Surrogate-model predictions

| Compound | Space group | System | Method | Result |
|---|---|---|---|---|
| zinc-blende Si₀.₅Ge₀.₅ | - | substitutional Sn impurity at the Ge site neighboring a substitutional Cd impurity at the Ge site, chemically ordered alloy | surrogate HSE06 hybrid DFT | binding energy E_b for Cd_Ge⁰ + Sn_Ge⁰ -> (Cd_Ge-Sn_Ge)⁰ (> 0 is attractive) 0.15 eV |
| GaAs | - | N interstitial neighboring a substitutional Se impurity at the As site | ML-predicted HSE06 hybrid DFT | binding energy E_b for p-type limit, E_F = E_v (> 0 is attractive) -0.16 eV |
| θ-Al₂O₃ | No. 12 | substitutional W impurity at the Al site neighboring a substitutional N impurity at the O site | ML-estimated HSE06 hybrid DFT | binding energy E_b for N_O⁰ + W_Al⁺² -> (N_O-W_Al)⁺² (> 0 is attractive) 2.28 eV |
| monoclinic ordered Hf₀.₅Zr₀.₅O₂ | No. 7 | substitutional W impurity at the Hf site neighboring a substitutional Ta impurity at the Hf site, chemically ordered alloy | ML-estimated HSE06 hybrid DFT | binding energy E_b for Ta_Hf⁻² + W_Hf⁻³ -> (Ta_Hf-W_Hf)⁻⁵ (> 0 is attractive) 0.05 eV |
| 4H-SiC | - | Co interstitial neighboring antisite Si on the C sublattice | ML-estimated HSE06 hybrid DFT | binding energy E_b for neutral defects (> 0 is attractive) 0.45 eV |
| quartz (SiO₂) | No. 154 | substitutional Ge impurity at the Si site neighboring a substitutional Cd impurity at the Si site | ML-HSE06 hybrid DFT | binding energy E_b for Cd_Si⁻¹ + Ge_Si⁰ -> (Cd_Si-Ge_Si)⁻¹ (> 0 is attractive) 0.11 eV |
| anatase TiO₂ | No. 141 | substitutional Te impurity at the O site neighboring a substitutional I impurity at the O site | ML-HSE06 hybrid DFT | binding energy E_b for I_O⁺² + Te_O⁺⁶ -> (I_O-Te_O)⁺⁸ (> 0 is attractive) -0.92 eV |
| cubic Cu₂O | No. 224 | O monovacancy neighboring a substitutional Be impurity at the Cu site | estimated HSE06 hybrid DFT | binding energy E_b for Be_Cu⁺¹ + V_O⁰ -> (Be_Cu-V_O)⁺¹ (> 0 is attractive) 0.07 eV |